Estimates, from a fitted model

# ML-estimated Debye temperature [K]; ML-estimated formation enthalpy per atom [eV per atom]
Ba0.8K0.2SbO3, 415 -2.3
Nb2In0.98Sn0.02C, 419 -0.47
MgCO4N11H12 (P-1), 338 -0.34
Re0.19Os0.81, 463 -0.09
PtNi6Cu, 392 -0.08
O49Os18, 396 -1.0
Ge0.15Si2.85N4, 947 -1.2
Cu2SnSr4O7, 371 -2.4